Estimates, from a fitted model

Table. ML-estimated band gap [eV].
BaMnH9: 2.6
SnPtS4: 1.4
Rb0.9Cu0.1VP2S7: 1.5
Eu2As2S5: 1.7
K2AgBr3: 4.1
Na12Mn2CdSe9: 2.5
Mo0.25NiO6Sr2W0.75: 2.7
Ag0.881Ga5.044Al0.5Se7.575: 2.1
Rb2PtBr6: 1.8
Sr5Se3: 1.0
BaAg2GeS2.96O1.04: 2.2
NaInSn2S6 (R-3m): 2.0
In1.3Cu1.19Se1.81: 1.1
Ba3Ta2ZnSe9: 1.2
Sc3S3N: 2.1
Hf2O(VO4)2: 3.2
Ba4P4.5Sb1.5O19: 5.0
AgGa0.2In0.8Se2: 1.4
PtSeS: 0.9
Al0.85Ga0.15P0.49Sb0.51: 1.7
Na2CdSiS4: 3.3
orthorhombic SrTlPSe4 (Pnma): 2.1
Cu1.92O0.78F0.06N0.24: 2.2
Cr5Ge2Rh3S8: 0.9
KFeCaP2O8: 2.5
Li2MnSnSe4: 1.9
BaNdSn2S5.4Te0.6: 1.5
Ba3ZnN2O: 1.4
InAs0.16Sb0.84: 0.13
Rb2Na2TiO4: 4.4
K3Al0.99In0.01S3: 3.8
Te0.99Se0.01O3: 3.2